Task: estimate the ML-r2SCAN+rVV10 with HSE06 band edges result for cubic zinc sulfide (111)A on silver(III) oxide (110).
Answer: valence-band offset (film minus the substrate) 0.56 eV

Q: What does ML-r2SCAN+rVV10 with HSE06 band edges give for Pmc21 AlGaN2(010) [wurtzite (10-10)] on P42/nmc HfO2(001)?
A: The valence-band offset (film minus the substrate) is 1.89 eV.